Estimated by a model fitted to DFT

estimated HSE06 predicts that Al occupying one Zn site next to an interstitial Co atom in wurtzite ZnO has a pair binding energy at total charge +2 of -0.7 eV.
ML-HSE06 predicts that a complex of Be replacing a Hf atom and a Hf vacancy in hafnon, HfSiO4 has a binding energy (positive if they attract) (Be_Hf(0) + v_Hf(0) → Be_Hf–v_Hf(0)) of 1.83 eV.
ML-estimated HSE06 gives Cu on Hf's site next to W on Hf's site in HfZrO4 in Pc (an ordered alloy) a pair binding energy at total charge 0 of 1.05 eV.
ML-HSE06 predicts that a complex of substitutional Na on the Zr site and the V_O defect at nearest-neighbour separation in monoclinic ZrO2 has an energy released by the reaction Na_Zr(-3) + v_O(0) → Na_Zr–v_O(-3) of 0.22 eV.